# Machine-learning estimates for possibly hypothetical materials (not simulated directly)

Task: estimate the ML-r2SCAN+rVV10 and r2SCAN result for CsInAs2Se2 (Pnma, #62).
Answer: hole Frohlich coupling 1.68

Task: estimate the ML-DFT-r2SCAN result for BaSr3W2O10 (P21, #4).
Answer: hole Frohlich coupling 9.5